crystal & symmetry & theory & predicted band gap E$_g$ [eV] \\
\hline
cubic Rh$_4$Be$_3$Al & Im-3m & ML-DFT (r2SCAN) & 0.00 \\
Sr3Cu2O4I2 & I4/mmm & ML-r²SCAN+rVV10 & 0.35 \\
monoclinic GeTeSe & C2/m & ML-r²SCAN+rVV10 & 0.00 \\
tetragonal Nb$_2$Co$_2$Bi & P4/mbm & ML-DFT (r2SCAN) & 0.00 \\